Surrogate-model predictions

formula, symmetry, system, functional, result
monoclinic HfO2, -, complex of K substituting for Hf and Ni at an interstitial site, surrogate HSE, Eb for (K_Hf–Ni_i)^{-1} formed from K_Hf^{-3} + Ni_i^{+2} (isolated defects minus complex) 2.18 eV
HfSiO4, I41/amd, Sn on Hf's site next to interstitial F, ML-estimated HSE, Eb for (Sn_Hf–F_i)^{-1} formed from Sn_Hf^{0} + F_i^{-1} (isolated defects minus complex) 0.07 eV